These calculated values have been blurred a little, so none is exact

{"compound": "4H-SiC", "space_group": "P6_3mc, No. 186", "system": "arsenic-on-silicon substitution next to a sulfur-on-carbon substitution", "method": "approximate HSE06", "pair binding energy (Fermi level at the conduction band minimum, positive means attraction) [eV]": 0.9}